Neural-network predictions for known or invented materials (not simulated directly).

With ML-r2SCAN, we obtain for non-crystalline SiAlLaBON (19.3 at.% Si, 14.7 at.% Al, 5.9 at.% La, 2.1 at.% B, 29 at.% O and 29 at.% N) (remark: a learned potential made the glass) a static relative permittivity of 10.8. Calculations on amorphous Nb44Ti36La20 oxide with ML-r2SCAN (remark: a learned potential made the glass) yield a static relative permittivity of 26.4. Calculations on non-crystalline phosphorus zirconium oxide (Zr/(P+Zr) = 0.31) with ML-r2SCAN (remark: a learned potential made the glass) yield a static relative permittivity of 7.8. Calculations on non-crystalline tantalum strontium oxide (Sr/(Ta+Sr) = 0.13) with ML-r2SCAN (remark: a learned potential made the glass) yield a static relative permittivity of 18.3. Calculations on non-crystalline ScSiPON (16.2 at.% Sc, 13.8 at.% Si, 9.5 at.% P, 30.3 at.% O and 30.3 at.% N) with ML-r2SCAN (remark: a learned potential made the glass) yield a static relative permittivity of 12.4. With ML-r2SCAN, we obtain for amorphous Co49Zr36Nb15 oxide (remark: a learned potential made the glass) a static relative permittivity of 19.7. With ML-r2SCAN, we obtain for amorphous Mg90La10 oxynitride with 63% N (remark: a learned potential made the glass) a static relative permittivity of 14.2. With ML-r2SCAN, we obtain for amorphous Si47B35Al18 oxide (remark: a learned potential made the glass) a static relative permittivity of 4.08. Calculations on non-crystalline tantalum hafnium oxide (Hf/(Ta+Hf) = 0.4) with ML-r2SCAN (remark: a learned potential made the glass) yield a static relative permittivity of 18.3. Calculations on non-crystalline hafnium zirconium silicon oxide (Hf0.7Zr0.17Si0.13O2) with ML-r2SCAN (remark: a learned potential made the glass) yield a static relative permittivity of 17.4. Calculations on non-crystalline lanthanum hafnium lead bismuth oxide (Hf/(La+Hf+Pb+Bi) = 0.31, Pb/(La+Hf+Pb+Bi) = 0.2, Bi/(La+Hf+Pb+Bi) = 0.15) with ML-r2SCAN (remark: a learned potential made the glass) yield a static relative permittivity of 22.5. With ML-r2SCAN, we obtain for non-crystalline aluminum tin zinc oxide (Sn/(Al+Sn+Zn) = 0.25, Zn/(Al+Sn+Zn) = 0.19) (remark: a learned potential made the glass) a static relative permittivity of 11.1. With ML-r2SCAN, we obtain for non-crystalline aluminum silicon phosphorus oxide (Si/(Al+Si+P) = 0.3, P/(Al+Si+P) = 0.23) (remark: a learned potential made the glass) a static relative permittivity of 5.05. With ML-r2SCAN, we obtain for amorphous Si83Mg15B2 oxynitride with 46% N (remark: a learned potential made the glass) a static relative permittivity of 6.98. With ML-r2SCAN, we obtain for non-crystalline YScON (38.9 at.% Y, 2.5 at.% Sc, 51.6 at.% O and 7 at.% N) (remark: a learned potential made the glass) a static relative permittivity of 19.3. Calculations on non-crystalline silicon lead oxide (Pb/(Si+Pb) = 0.28) with ML-r2SCAN (remark: a learned potential made the glass) yield a static relative permittivity of 7.45.